Surrogate-model predictions

ML-r²SCAN+rVV10 run on Ru(0001) [P6₃/mmc]/Nb₃B₂(100) [P4/mbm] interface finished: work of separation per unit area = 5.46 J/m^2
ML-r²SCAN+rVV10 run on In(101) [I4/mmm]/TbMg(100) [Pm-3m] interface finished: work of separation per unit area = 2.27 J/m^2
ML-r²SCAN+rVV10 run on WB(112) [I4₁/amd]/IrGe₄(10-11) [P3₁21] interface finished: work of separation per unit area = 2.56 J/m^2
ML-r²SCAN+rVV10 run on Cu₂GeTe₃(101) [Imm2]/Bi₂Ru₂O₇(111) [Fd-3m] interface finished: work of separation per unit area = 1.22 J/m^2